Estimates, from a fitted model

ML-estimated melting temperature [K]
Ta11S = 2523
CBrAs = 382
Tl2Sn(GeS3)2 = 832
intermetallic Ce2Mn17 = 1473
Na2ZrTe3I12Cl6 = 589
cerium tin selenide CeSn3Se = 1220
La2Ga0.297Yb0.033PS5 = 1477
Ni3Sb2S2 = 1109
Ho3In5O12 = 2243
intermetallic LaGd2Ni9 = 1562
europium bismuth oxide EuBi4O7 = 1292
intermetallic EuBe2 [Fd-3m] = 1356
SrAl2(GeO4)2 [C2/c] = 1827
B2S5 [Pnma] = 552
SmHg = 1466
La6Ga2Ni19 = 1384